## amorphous Si5Ge6Te89
ML-HSE06 results
remark: a learned potential made the glass
estimated gap without tail states: 1.22 eV

## YAs glass (atomic ratio Y:As = 82:18)
ML-r²SCAN+D3 results
remark: a learned potential made the glass
estimated gap without tail states: 2.41 eV

## amorphous La–Si–Ta–O–N (18.4 at.% La, 14.9 at.% Si, 5.9 at.% Ta, 38.3 at.% O and 22.5 at.% N)
ML-r2SCAN results
remark: a learned potential made the glass
estimated gap with tail states: 2.97 eV

## amorphous Si–Y–O–N (24 at.% Si, 14.7 at.% Y, 44.2 at.% O and 17.2 at.% N)
ML-HSE06 results
remark: a learned potential made the glass
estimated gap with tail states: 4.57 eV